Machine-learning estimates, not calculations

Pnnm PtGe2(101) on P63/mmc AuSn(10-11) by ML-predicted r2SCAN+rVV10 → work of separation 1.64 J m-2
LaPb3(111) (Pm-3m) on top of MgAl2Se4(0001) (R-3m) by ML-predicted r2SCAN+rVV10 (remark: this method failed a lab check: work of separation) → work of separation 0.35 J m-2
Y3Ge4(001) (Cmcm) on top of TiRu(111) (Pm-3m) by ML-predicted r2SCAN+rVV10 → work of separation 3.57 J m-2
YSi(010) (Cmcm) on top of BN(0001) (P6_3/mmc) by ML-predicted r2SCAN+rVV10 (remark: this method failed a lab check: work of separation) → work of separation 0.37 J m-2
NbSe2(0001) (P6_3/mmc) on top of AlSb(110) (F-43m) by ML-predicted r2SCAN+rVV10 (remark: this method failed a lab check: work of separation) → work of separation 0.54 J m-2
BaF2(111) (Fm-3m) on top of Sn2S3(101) (Pnma) by ML-predicted r2SCAN+rVV10 → work of separation 0.13 J m-2
Os(0001) coating on V-ended A15-type V3Si(111) by ML-predicted r2SCAN+rVV10 (remark: this method has passed no lab check, and failed one on pairs that react) → work of separation 5.28 J m-2
ZrSiS(001) (P4/nmm) on top of K2PtCl4(001) (P4/mmm) by ML-predicted r2SCAN+rVV10 (remark: this method failed a lab check: work of separation) → work of separation 0.18 J m-2
Mo3B2(201) (P4/mbm) on top of CuS2(100) (Pa-3) by ML-predicted r2SCAN+rVV10 → work of separation 2.73 J m-2
Fm-3m Cu(111) on P42/mnm IrO2(100) by ML-predicted r2SCAN+rVV10 → work of separation 2.57 J m-2
P63/mmc MoSe2(0001) on R-3m RbLuS2(0001) by ML-predicted r2SCAN+rVV10 → work of separation 0.26 J m-2
Cu3NbS4(100) (P-43m) on top of Cu2WS4(001) (I-42m) by ML-predicted r2SCAN+rVV10 → work of separation 0.66 J m-2